Surrogate-model predictions for materials that may not exist:

1. SeCl2 (001) (No. 139): ML-r²SCAN adsorption energy E_ads of F at the r2SCAN level 1.09 eV
2. Mg3Ir2Pt3 (0001) (No. 160): an ML model of the study of adsorption in HSE06 (starting from r2SCAN's structures) hydrogen adsorption energy calculated with the HSE06 hybrid functional -0.73 eV
3. Al3C (001) (No. 62): ML-BEEF-vdW, on RPBE's structures E_ads(N) from BEEF-vdW -1.40 eV
4. BaNi9As5 (0001) (No. 194): ML-RPBE RPBE-calculated nitrogen adsorption energy ΔE_N* 0.43 eV